Estimates, from a fitted model

# ML-estimated lowest direct gap [electronvolts]; ML-estimated shear modulus [GPa]
Nd12Tm2S9N8: 1.9, 45.6
NiWS4: 0.9, 34.3
Mg0.84Cr0.16MoO4: 3.8, 33.3
Ge0.1Sn0.9Se: 0.9, 17.4
Bi1.995Eu0.005Se3: 0.45, 19.2
Ba2Cs2HfS5: 3.1, 16.9
Ba0.85Tl0.15La2Te4: 1.4, 20.9
La0.9Nd0.1F3 [P-3c1]: 9.5, 43.0
Ga8Ni3Te3Se12: 1.2, 21.4
Y2MoS3O12: 3.7, 28.0
ZrPCl: 1.8, 23.0
Ho3Tm2Al3O12: 6.4, 87
La11Nb3O24: 4.2, 63
Ce4BeS7: 1.7, 34.1
In2(GeN2)3: 2.8, 81
Eu2.91Sm0.09AuO6 [P-1]: 2.0, 52